Machine-learning estimates, not calculations

formula, case, method, result
"In0.5Ga0.5As, with In and Ga in alternate (001) planes (the real alloy is mostly random)", 1NN complex of Sn on the In sublattice with substitutional Sn on the Ga site, ML-HSE06, "energy lowering upon pairing, Sn_Ga(+1) + Sn_In(+1) → Sn_Ga–Sn_In(+2) -0.26 eV"
fluorite CaF2, Hf on Ca's site next to Na on Ca's site, surrogate HSE06, binding energy of the 0 complex 0.54 eV